Machine-learning estimates for known or invented materials (not simulated directly)

We ran ML-r2SCAN on BiNbS4 in Pnna (remark: without LO-TO splitting) and found that its top optical phonon is 418 cm-1.
We ran ML-r2SCAN on RbZn₂(BO₃)Br₂ in R32 (remark: without LO-TO splitting) and found that its top optical phonon is 1270 cm-1.
When ordered Hf₀.₅Ti₀.₅O₂ in P2₁/c is calculated with ML-r2SCAN (remark: without LO-TO splitting), the top optical phonon is 815 cm-1.
When CuNiSbS3 in P212121 is calculated with ML-r2SCAN (remark: without LO-TO splitting), the top optical phonon is 369 cm-1.
When Ba₃Nb₂O₈ in C2/c is calculated with ML-r2SCAN (remark: without LO-TO splitting), the top optical phonon is 818 cm-1.
When Sr₃Ca₃Al₂Ga₂O₁₂ in P1 is calculated with ML-r2SCAN (remark: without LO-TO splitting), the top optical phonon is 836 cm-1.
When CaZn₃O₄ in Pmn2₁ is calculated with ML-r2SCAN (remark: without LO-TO splitting), the top optical phonon is 553 cm-1.
When SrLuPtAu₇ in P31m is calculated with ML-r2SCAN (remark: without LO-TO splitting), the top optical phonon is 179 cm-1.
When Ag₂HgSe₂ in Pbam is calculated with ML-r2SCAN+rVV10 (remark: without LO-TO splitting), the top optical phonon is 229 cm-1.
We ran ML-r2SCANh on RaCaO₂ in R-3m (remark: without LO-TO splitting) and found that its top optical phonon is 421 cm-1.
When RbLaO2 in R-3m is calculated with ML-r2SCAN (remark: without LO-TO splitting), the top optical phonon is 421 cm-1.
We ran ML-PBEsol+U on CaBiVO5 in Pbca (remark: without LO-TO splitting) and found that its top optical phonon is 908 cm-1.
We ran ML-r2SCAN+rVV10 on Sr₁₄Sb₂S₇O₄ in P-3m1 (remark: without LO-TO splitting) and found that its top optical phonon is 413 cm-1.
We ran ML-r2SCAN on Ho₃Sb₅As₂Se₉ in Cm (remark: without LO-TO splitting) and found that its top optical phonon is 224 cm-1.
We ran ML-r2SCAN on Ca₃B₆O₁₁F₂ in P2₁ (remark: without LO-TO splitting) and found that its top optical phonon is 1395 cm-1.
When ScBO₂ in I-42d is calculated with ML-r2SCAN (remark: without LO-TO splitting), the top optical phonon is 965 cm-1.
When Rb₆Sc₃CrTe₃S₆ in C2/m is calculated with ML-r2SCAN+D4 (remark: without LO-TO splitting), the top optical phonon is 370 cm-1.
When Ir₃VSe₄ in P-43m is calculated with ML-r2SCAN+rVV10 (remark: without LO-TO splitting), the top optical phonon is 324 cm-1.
We ran ML-r2SCAN on Sc₂TiO₅ in C2/c (remark: without LO-TO splitting) and found that its top optical phonon is 760 cm-1.
When Al2SbAs in I-42d is calculated with ML-r2SCAN+rVV10 (remark: without LO-TO splitting), the top optical phonon is 366 cm-1.
We ran ML-r2SCAN on La3MnInS7 in P63 (remark: without LO-TO splitting) and found that its top optical phonon is 358 cm-1.
When Pb₂TeF₅ in C2/m is calculated with ML-r2SCAN (remark: without LO-TO splitting), the top optical phonon is 428 cm-1.
When SrMg₃(CO₃)₄ in R32 is calculated with ML-r2SCAN (remark: without LO-TO splitting), the top optical phonon is 1517 cm-1.
We ran ML-r2SCAN on Ti3Ge in I4/mmm (remark: without LO-TO splitting) and found that its top optical phonon is 287 cm-1.